Machine-learning estimates for real and hypothetical materials

Calculations on the (401) facet of Li4Mg2ZnNb2S9 (space group C2/m) with ML-r²SCAN yield an ionization potential of 4.6 eV. Calculations on the (100) surface of K4CdSeTe2 (space group P21) with ML-r²SCAN yield an ionization potential of 3.5 eV. With ML-r2SCAN+rVV10, we obtain for the (11-20) facet of Al12C3N8 (space group R3m) an ionization potential of 4.5 eV. With ML-r²SCAN, we obtain for the (100) facet of AgInSe2 (space group P-4m2) an ionization potential of 5.7 eV. With ML-r²SCAN, we obtain for the (01-12) facet of Sr3Fe2O6 (space group R-3c) an ionization potential of 3.8 eV. With ML-r²SCAN, we obtain for the (11-2) facet of Rh2AlIrO6 (space group P21/m) an ionization potential of 5.1 eV. Calculations on the (111) surface of BaNa9Ga3As8 (space group P-1) with ML-r2SCAN+rVV10 yield an ionization potential of 3.1 eV. With ML-r2SCAN+rVV10, we obtain for the (12-33) facet of Y4Ge3Sb8Te21 (space group P-3m1) an ionization potential of 4.9 eV. With ML-r2SCAN+rVV10, we obtain for the (100) facet of Zn2AsP3 (space group Cmc21) an ionization potential of 5.3 eV. Calculations on the (10-13) facet of Ba2Si11Ge6 (space group P-31m) with ML-r²SCAN yield an ionization potential of 4.2 eV. Calculations on the (332) surface of HgInGaO4 (space group P4/mcc) with ML-r²SCAN yield an ionization potential of 6.3 eV. Calculations on the (11-20) facet of LiSc2Rh3O8 (space group R3m) with ML-r2SCAN+U yield an ionization potential of 4.7 eV.